| Compound | Space group | Functional | Drude plasma frequency [eV] |
|---|---|---|---|
| tetragonal VCu₂Ca₅ | I4/mcm | ML-DFT (r2SCAN) | 2.06 |
| V6MnTe2 | P-62m | ML-r2SCAN+rVV10 | 1.72 |
| SiNiAs | Pnnm | ML-DFT (r2SCAN) | 4.17 |
| orthorhombic Ge₃Os₄Ga₁₂ | Cmce | ML-DFT (r2SCAN) | 1.97 |
| rhombohedral Al₈NbZr₃ | R3m | ML-DFT (r2SCAN) | 2.84 |
| trigonal Ti₂Ta₁₃Y₁₄Sr₂ | P-3m1 | ML-DFT (r2SCAN) | 2.07 |
| triclinic In₁₀Sc₇Y₂₁La₅ | P-1 | ML-DFT (r2SCAN) | 1.24 |
| Li2Ca14Al6Ga5 | P1 | ML-DFT (r2SCAN) | 1.58 |
| La2Cu3ZnAl4 | P-4m2 | ML-DFT (r2SCAN) | 4.76 |
| triclinic Co₃Fe₆Al₅Sc₉Hf | P-1 | ML-DFT (r2SCAN) | 1.81 |
| monoclinic Rh₃Ni₂Ti₄ | C2/m | ML-DFT (r2SCAN) | 2.76 |
| SiNi3Pt10 | Ccce | ML-r2SCAN+rVV10 | 3.87 |
| Y2Ga9Sn | P4/nbm | ML-DFT (r2SCAN) | 5.21 |
| tetragonal AlPd₅Sc | P4/mmm | ML-DFT (r2SCAN) | 4.60 |
| tetragonal La₅YGa₄Ge₂Au₂₀ | P4/mmm | ML-DFT (r2SCAN) | 4.26 |
| CuPd14Zn | P63/mcm | ML-DFT (r2SCAN) | 4.69 |
| LaSr2Mg2In2 | R-3m | ML-DFT (r2SCAN) | 2.19 |
| trigonal AlNi₂Mg₃ | P-3m1 | ML-DFT (r2SCAN) | 5.57 |
| rhombohedral Sc₈CAl₃Se₃ | R-3m | ML-r2SCAN+rVV10 | 2.18 |
| orthorhombic Ag₇Zn₂GeNi₂ | Cmmm | ML-DFT (r2SCAN) | 5.51 |
| triclinic Zn₂Rh₃Ni₂ | P-1 | ML-DFT (r2SCAN) | 3.46 |
| tetragonal Pd₂LaSiP | I4mm | ML-DFT (r2SCAN) | 4.66 |
| tetragonal Sn₂Ba₃ | P4/mbm | ML-r2SCAN+rVV10 | 1.60 |
| tetragonal AlIrSrSi₂ | I-4m2 | ML-DFT (r2SCAN) | 3.93 |
| Mn2BrCl4 | Cm | ML-r2SCAN+U+rVV10 | 0.99 |
| LaNi2Al2 | P4/nmm | ML-DFT (r2SCAN) | 4.06 |
| orthorhombic GaCu₃Ni₂ | Cmcm | ML-DFT (r2SCAN) | 5.15 |
| hexagonal Ga₃IrRu₂Sc₃ | P-62m | ML-DFT (r2SCAN) | 3.59 |
| monoclinic WMnZn₂S₆ | C2/m | ML-r2SCAN+rVV10 | 0.84 |
| hexagonal Ta₂S₃ | P-62m | ML-r2SCAN+rVV10 | 1.62 |
| cubic ScONi₄ | F-43m | ML-DFT (r2SCAN) | 2.75 |
| orthorhombic Al₃Si₄ | Cmce | ML-DFT (r2SCAN) | 4.87 |